Rough figures, taken from calculations and perturbed at random

## monoclinic HfO2 (#14), C–Zr complex (C_O–Zr_Hf)
approximate HSE06 results
transition level ε(3+/1+) measured from the VBM: 2.9 eV

## α-Al2O3 (R-3c), Ge on Al's site next to N on O's site
approximate HSE06 results
transition level ε(1+/0) measured from the VBM: 1.82 eV